Mg₃BeTe₄ (space group P4̄3m), chromium incorporated on the magnesium sublattice, at the allowed chemical potentials that minimize its formation energy
functional: ML-r2SCAN+rVV10 with HSE06 band edges
remark: further charges may be stable
formation energy with Fermi level at valence band top (charge +2): 0.5 eV

Li2O (space group Fm-3m), N on O's site, in the growth that favours it most
functional: ML-r2SCAN with HSE06 band edges
remark: further charges may be stable
formation energy with Fermi level at valence band top (charge +2): 0.1 eV

La2Pd2O5 (space group P42/m), V on Pd's site, in the growth that favours it most
functional: ML-r2SCAN with HSE06 band edges
remark: further charges may be stable
formation energy with Fermi level at valence band top (charge +2): 0.4 eV

BaLiSb (space group P6₃/mmc), lithium self-interstitial, at the allowed chemical potentials that minimize its formation energy
functional: ML-r2SCAN+rVV10 with HSE06 band edges
remark: further charges may be stable
formation energy with Fermi level at valence band top (charge +2): 0.3 eV

K₄CdSbAs (space group R3m), missing cadmium atom, at the allowed chemical potentials that minimize its formation energy
functional: ML-r2SCAN+rVV10 with HSE06 band edges
remark: further charges may be stable
formation energy with Fermi level at valence band top (charge +2): 0.6 eV

barium hexafluorostannate (BaSnF₆) (space group R3̄), bromine incorporated on the fluorine sublattice, at the allowed chemical potentials that minimize its formation energy
functional: ML-r2SCAN with HSE06 band edges
remark: further charges may be stable
formation energy with Fermi level at valence band top (charge +2): -2.6 eV

ordered Cd₀.₂₅Mg₀.₇₅Se (space group P4̄3m), magnesium on the cadmium site, at the allowed chemical potentials that minimize its formation energy
functional: ML-r2SCAN with HSE06 band edges
remark: further charges may be stable
formation energy with Fermi level at valence band top (charge +2): 0.7 eV

SbAl3(NdO3)4 (space group R32), Nd on Al's site, in the growth that favours it most
functional: ML-r2SCAN with HSE06 band edges
remark: further charges may be stable
formation energy with Fermi level at valence band top (charge +2): 3.4 eV